Surrogate-model predictions

When Im-3m W(110) on I-42d CuAlTe2(103) is calculated with ML-estimated r2SCAN+rVV10 (remark: this method failed a lab check: work of separation), the ideal work of separation is 2.21 J/m².
We ran ML-estimated r2SCAN+rVV10 on TiSe(10-10) with an YZn(100) overlayer and found that its ideal work of separation is 2.18 J/m².
We ran ML-estimated r2SCAN+rVV10 on a film of W(110) on Sn-ended CaSnO3(010) (remark: this method failed a lab check: a work of adhesion's change between two substrates) and found that its ideal work of separation is 3.15 J/m².
When R-3m TlBiTe2(01-12) on P42/mnm GeO2(100) is calculated with ML-estimated r2SCAN+rVV10, the ideal work of separation is 0.52 J/m².
When LaCuO2(01-12) with a Hf(10-11) overlayer is calculated with ML-estimated r2SCAN+rVV10 (remark: this method failed a lab check: work of separation), the ideal work of separation is 2.79 J/m².
We ran ML-estimated r2SCAN+rVV10 on CaBr2(110) with a HgPo(110) overlayer (remark: this method failed a lab check: work of separation) and found that its ideal work of separation is 0.38 J/m².
When P42/mnm MoO2(100) on Fm-3m NaF(100) is calculated with ML-estimated r2SCAN+rVV10 (remark: this method failed a lab check: work of separation), the ideal work of separation is 0.25 J/m².
When Fm-3m NdSe(100) on Fm-3m Rh(111) is calculated with ML-estimated r2SCAN+rVV10, the ideal work of separation is 2.88 J/m².